Machine-learning estimates for real and hypothetical materials (not calculations):

compound & symmetry & system & functional & remark & result \\
\hline
Ti$_{12}$Si$_3$P & #83 & - & ML-r²SCAN & - & bare plasma frequency ω$_{pl}$ 2.43 eV \\
InP$_{0.125}$As$_{0.875}$/Al$_{0.0625}$Ga$_{0.9375}$As$_{0.4375}$Sb$_{0.5625}$, strained to InP (001) & - & - & ML-HSE06 + SOC & this method failed a lab check & barrier height for electrons going from InAs$_{0.875}$P$_{0.125}$ to Al$_{0.0625}$Ga$_{0.9375}$As$_{0.4375}$Sb$_{0.5625}$ 0.66 eV \\
Mg10Al5Cu3Mo6 & P4/mmm & - & ML-r²SCAN & - & modulus of rigidity (G) 52 GPa \\
Nb-Co-Al-Bi compound Nb₂Co₂AlBi & I4̄2d, #122 & - & ML-r²SCAN & - & formation energy from the elements -0.20 eV atom⁻¹ \\
Li$_2$DyScSe$_4$ & #10 & - & ML-HSE & 4f levels left out & estimated bandgap energy 2.01 eV \\
a-SiO$_2$/a-HfO$_2$ interface with Dy–Ra oxide interlayer (cation ratio 50:50) & - & - & ML-r²SCAN & a learned potential made the glass; this method failed a lab check; the HfO2 is largely crystalline & threshold-voltage change (ΔV$_{TH}$) -0.767 V \\
Ho$_6$Mg$_2$As$_{22}$Rh$_{39}$ & #10 & - & ML-r²SCAN & - & bulk modulus B$_0$ 181 GPa \\
amorphous Sc$_{0.46}$Si$_{0.25}$Ga$_{0.24}$In$_{0.05}$O$_x$ & - & - & ML-r²SCAN & a learned potential made the glass & static dielectric constant ε$_0$ 12.4 \\
strontium pyrotantalate & #14 & - & ML-r²SCAN & without LO-TO splitting & highest optical phonon frequency at Γ 904 cm-1 \\
LaPb$_3$ contact to AlGaSb$_2$(110) & - & - & ML-r2SCAN with HSE06 band edges & this method failed a lab check & n-type barrier height 0.42 eV \\
BaSrYBiO$_6$ & #86 & nitrogen at the oxygen position ($\mathrm{N_{O}}$), growth conditions most conducive to defect formation & ML-r2SCAN with HSE06 band edges & further charges may be stable & formation energy with the Fermi level at midgap 4.49 eV \\
La4Ti2W2I3ClO14 & P42/m & O vacancy & ML-HSE & further charges may be stable & charge-state transition level (+/0) referenced to the VBM 1.99 eV \\
monolayer hafnium disulfide/silver(100) & - & - & ML-r2SCAN+rVV10 & - & unrelaxed W$_{sep}$ 0.78 J m-2 \\
β-Ga$_{0.75}$Al$_{1.25}$O$_3$/β-Al$_{1.25}$In$_{0.25}$Ga$_{0.5}$O$_3$, strained to β-Sc$_2$O$_3$ (010) & - & - & an ML model of a dielectric-dependent hybrid + SOC & this method failed a lab check & barrier height for holes going from β-Al$_{1.25}$Ga$_{0.75}$O$_3$ to β-Al$_{1.25}$In$_{0.25}$Ga$_{0.5}$O$_3$ 0.06 eV \\
AgThF5 & P21/c & - & ML-PBE0 & - & estimated bandgap energy 5.80 eV \\
LaIr$_3$O$_6$ & #7 & evaluated at temperature T = 300 K & ML-r²SCAN & - & isotope-pure lattice thermal conductivity (LTC) 12.5 W/m-K \\